ML estimates for materials that may not exist:

## HfRhTe2 [P2_1/m, no. 11], (100) surface plane
ML-RPBE results
ΔE_OOH* (RPBE): 3.6 eV

## Al2SiO5 [C2/c, no. 15], (101) surface plane
ML-r²SCAN results
ionisation energy: 7.5 eV

## ReRuOsB6 [Ama2], (010) surface
ML-r²SCAN results
γ_surf: 3.1 J m-2

## VZr6Mg2N9O [P-6m2, no. 187]
ML-r2SCAN, quasi-harmonic to first order results
r2SCAN-calculated average linear thermal expansivity at T = 300 K: 8 ppm/K